{"compound": "CdIn3AsS4", "space_group": "Ccce, no. 68", "method": "ML-r²SCAN+rVV10", "static dielectric constant": 10}
{"compound": "single-layer MoSi2N4 on a Pb(111) electrode", "method": "ML-r²SCAN+rVV10", "unrelaxed work of separation [J/m²]": 0.3}